Estimated by a model fitted to DFT

formula & theory & remark & work of separation W_sep [J/m2] \\
\hline
Pm-3m TmAu(110) on Pna2_1 ZnGeN2(010) & ML-r²SCAN+rVV10 & this method failed a lab check: work of separation & 2.5 \\
I4/mmm KrF2(101) on P-3m1 Hf2N2S(01-11) & ML-r²SCAN+rVV10 & - & 1.8 \\
P6_3/mmc AuSn(10-10) on I4/mmm Ba2ZrO4(001) & ML-r²SCAN+rVV10 & this method failed a lab check: work of separation & 1 \\
Al(111) on a PtCoO2(01−12) substrate & ML-r²SCAN+rVV10 & this method has passed no lab check, and failed one on pairs that react & 2.7 \\
Pnma BaCeO3(010) on Pm-3m PbTiO3(100) & ML-r²SCAN+rVV10 & - & 1.5 \\
Cmcm HfSi2(001) on I4/mmm In(110) & ML-r²SCAN+rVV10 & - & 1.5 \\
I-42m Cu2CdGeTe4(001) on I-42d ZnSnAs2(100) & ML-r²SCAN+rVV10 & - & 1.2 \\
Fm-3m PtSn2(111) on Pm-3m HoRh(111) & ML-r²SCAN+rVV10 & - & 2.9 \\
R-3m Ti8C5(01-12) on I4_1/amd LuPO4(110) & ML-r²SCAN+rVV10 & this method failed a lab check: work of separation & 1.1 \\
P63/mcm Zr5Al3C(0001) on Im-3m V(111) & ML-r²SCAN+rVV10 & - & 3.9 \\
P-31c Ti3O(0001) on P6_3mc BeO(0001)A & ML-r²SCAN+rVV10 & this method failed a lab check: work of separation & 3.6 \\
Im-3m Fe(110) on Pmmn TaNi3(010) & ML-r²SCAN+rVV10 & - & 4.6 \\